Surrogate-model predictions for materials that may not exist (not first-principles results)

compound  symmetry  case  method  remark  result
Cs2Al2As2O7  Imm2, no. 44  -  ML-r2SCAN  -  hole mass 5.3 m_e
LaMg5Sb4  P-3m1, no. 164  -  ML-HSE06  -  predicted band gap 0.00 eV
a-Ga0.25In0.06Te0.17Se0.52  -  -  ML-r²SCAN+rVV10  a learned potential made the glass  density 4.99 g/cm³
As  Ia-3, no. 206  -  ML-PBEsol  -  bulk modulus 29.8 GPa
amorphous Hf50Ti34Ta16 oxide  -  -  ML-r²SCAN+rVV10  a learned potential made the glass  density 7.48 g/cm³
BaCu2P2S6  P-1, no. 2  -  ML-r2SCAN  -  electronic permittivity by r2SCAN 5.75
Ag2Zn2SiO5  P63  -  ML-HSE06  -  predicted band gap 2.02 eV
TiAl2/silicon(001) Schottky junction  -  -  ML-r²SCAN with HSE06 band edges  this method failed a lab check  electron barrier 0.26 eV
a-Si0.46Ta0.28Mg0.26O1.88  -  -  ML-r2SCAN  a learned potential made the glass  formation energy -2.94 eV/atom
GaHf3N4  Pm-3m, no. 221  -  ML-r²SCAN+rVV10  -  predicted band gap 0.00 eV
ScV2Pd5  P4/mmm, no. 123  -  ML-r2SCAN  -  formation energy -0.50 eV/atom
GaSnF5  C2/c, no. 15  -  ML-r2SCAN  -  electronic permittivity 2.71
Ag2GeAs4  Pnma, no. 62  neutral vacancy on the silver sublattice (V_Ag), Ag-rich growth conditions  ML-r2SCAN  -  formation energy 0.47 eV
Co8(BO4)(PO4)3F4  P1  -  ML-PBEsol+U  without LO-TO splitting  highest zone-center phonon 1251 cm-1
CoC8O4F4·4H2O(0 1 1)  P-1, no. 2  from the bulk band edges  ML-r²SCAN+U+rVV10  -  ionization potential 6.32 eV
amorphous Zn95Si5 oxide  -  -  ML-r²SCAN+rVV10  a learned potential made the glass  formation energy -1.64 eV/atom
BaAu3Al4(0 0 1)  P4/mmm, no. 123  -  ML-r2SCAN  -  surface energy 0.96 J/m2
Cu3Sc5In2S10  P3m1, no. 156  -  ML-r²SCAN+rVV10  -  formation energy -1.51 eV/atom
a-Si0.6Ca0.23Al0.17O1.685  -  -  ML-r²SCAN+rVV10  a learned potential made the glass  Young's modulus 72 GPa
Mg15Al10Se18O12  R-3m, no. 166  nitrogen atom occupying a selenium lattice site (N_Se)  ML-r²SCAN+rVV10 with HSE06 band edges  further charges may be stable  transition level above valence band (0/-1) 0.56 eV
CdFe2Ge2O8  P21/c, no. 14  manganese atom occupying an iron lattice site (Mn_Fe), under the most favorable growth conditions for the defect  ML-r²SCAN with HSE06 band edges  further charges may be stable  formation energy with Fermi level in mid gap 0.75 eV
Mg  Fm-3m  dilute Sn solute  ML-r2SCAN  -  heat of solution from its element -0.36 eV
YZr2N5(0 0 1)  P4/mmm, no. 123  -  ML-r2SCAN  -  surface energy 0.81 J/m2
amorphous Fe70Co17Zr7P6  -  -  ML-r2SCAN  a learned potential made the glass; the modulus is about 15% above a fully relaxed glass's  Young's modulus 141 GPa
AgBS2(1 0 2)  I-42d, no. 122  from the bulk band edges  ML-r2SCAN  -  ionization potential 5.75 eV
cubic germanium telluride (111)/tetragonal Rb2CaH4(001)  -  -  ML-r²SCAN+rVV10 with HSE06 band edges  -  valence offset (film less substrate) 2.07 eV
MgSi5Se2  P-4m2  -  ML-r²SCAN+rVV10  -  shear modulus 34.6 GPa
Ba6Ra2Ta9Cu4Re3O40  P-1  -  ML-r2SCAN  -  hole mass 5.9 m_e
TlTa(PO4)2(1 0 1)  C2/m, no. 12  from the bulk band edges  ML-HSE06  -  ionization potential 8.79 eV
SiSr2CrF8  P-1, no. 2  -  ML-r²SCAN+U  -  electron effective mass 4.6 m_e
tetragonal cadmium germanium arsenide (101) with a CsCl-type PrHg(110) overlayer  -  -  ML-r²SCAN+rVV10 with HSE06 band edges  this method failed a lab check; 4f levels left out  electron barrier -0.02 eV
spinel zinc rhodium oxide (100)/cubic indium phosphide (111)B, coincidence cell 2  -  -  ML-r²SCAN+rVV10 with HSE06 band edges  -  valence offset (film less substrate) -0.56 eV